Estimated by a model fitted to DFT

| Crystal | Theory | Remark | Result |
|---|---|---|---|
| Cmcm ZrGe₂(010)/R3̄m YOF(0001) junction | ML-predicted r2SCAN+rVV10 | this method failed a lab check: work of separation | work of interfacial separation 0.62 J m⁻² |
| Pm3̄m YAg(111)/I4/mmm WSi₂(110) junction | ML-predicted r2SCAN+rVV10 | - | work of interfacial separation 2.62 J m⁻² |
| Cmc2₁ SrBi₂Ta₂O₉(110)/Pm3̄m RbAu(110) junction | ML-predicted r2SCAN+rVV10 | - | work of interfacial separation 0.93 J m⁻² |
| P4/mmm FeNi(100)/P3̄m1 PtSe₂(0001) junction | ML-predicted r2SCAN+rVV10 | - | work of interfacial separation 1.66 J m⁻² |
| I4/mcm Ba₃TiS₅(001)/Pnnm OsP₂(101) junction | ML-predicted r2SCAN+rVV10 | - | work of interfacial separation 1.19 J m⁻² |
| Cmcm ScGe₂(021)/Pm3̄m BaZrO₃(110) junction | ML-predicted r2SCAN+rVV10 | this method failed a lab check: work of separation | work of interfacial separation 1.15 J m⁻² |
| I4/mcm Zr₂Si(101)/I4/mcm TlInTe₂(110) junction | ML-predicted r2SCAN+rVV10 | this method failed a lab check: work of separation | work of interfacial separation 1.82 J m⁻² |
| P6₃/mmc NiSb(101̄0)/I4₁md TaAs(103) junction | ML-predicted r2SCAN+rVV10 | - | work of interfacial separation 1.23 J m⁻² |
| Im3̄m Fe(111)/P4/mbm Nb₃B₂(111) junction | ML-predicted r2SCAN+rVV10 | - | work of interfacial separation 4.68 J m⁻² |
| Ibam Ba2ZnBi2(011) on F-43m BN(110) | ML-predicted r2SCAN+rVV10 | - | work of interfacial separation 0.75 J m⁻² |
| Pm3̄m CoGa(110)/F4̄3m NbRuSb(100) junction | ML-predicted r2SCAN+rVV10 | this method failed a lab check: work of separation | work of interfacial separation 2.21 J m⁻² |
| I4/mmm ZrAl3(101) on Pm-3m CoAl(110) | ML-predicted r2SCAN+rVV10 | - | work of interfacial separation 3.15 J m⁻² |
| I4₁/amd YSi₂(001)/Pmn2₁ AgCu₂PS₄(010) junction | ML-predicted r2SCAN+rVV10 | this method failed a lab check: work of separation | work of interfacial separation 0.78 J m⁻² |
| Immm Na₂PtO₂(011)/R3̄c Al₂O₃(011̄2) junction | ML-predicted r2SCAN+rVV10 | - | work of interfacial separation 0.79 J m⁻² |
| Pm-3m BaNbO3(111) on P6/mmm ThNi2(10-11) | ML-predicted r2SCAN+rVV10 | - | work of interfacial separation 2.68 J m⁻² |
| I4/mmm NbGa₃(001)/Fm3̄m Al(100) junction | ML-predicted r2SCAN+rVV10 | - | work of interfacial separation 2.79 J m⁻² |
| Fddd Sc2Te3(001) on Fd-3m Ca2Ta2O7(110) | ML-predicted r2SCAN+rVV10 | - | work of interfacial separation 0.64 J m⁻² |
| CoAl(110) in contact with V-terminated V₂AlC(0001) (211 MAX structure) | ML-predicted r2SCAN+rVV10 | this method has passed no lab check, and failed one on pairs that react | work of separation (WoS) 4.88 J m⁻² |
| Fm3̄m Cu(110)/Pnma MoGe₂(100) junction | ML-predicted r2SCAN+rVV10 | - | work of interfacial separation 3.19 J m⁻² |
| I4̄ Cu₂ZnSnS₄(001)/Pnma Ba₃GeO(010) junction | ML-predicted r2SCAN+rVV10 | - | work of interfacial separation 1.81 J m⁻² |
| P4₂/mnm SnO₂(110)/Pnma GaO₂H(100) junction | ML-predicted r2SCAN+rVV10 | - | work of interfacial separation 1.19 J m⁻² |
| P6₃/mmc Ru₂B₃(101̄2)/R3̄m CaCN₂(011̄2) junction | ML-predicted r2SCAN+rVV10 | this method failed a lab check: work of separation | work of interfacial separation 1.04 J m⁻² |
| Fm3̄m GdSb(100)/F4̄3m BAs(100) junction | ML-predicted r2SCAN+rVV10 | this method failed a lab check: work of separation | work of interfacial separation 1.4 J m⁻² |
| Pm3̄m TiIr₃(110)/I4/m Ga₂Te₅(101) junction | ML-predicted r2SCAN+rVV10 | this method failed a lab check: work of separation | work of interfacial separation 3.2 J m⁻² |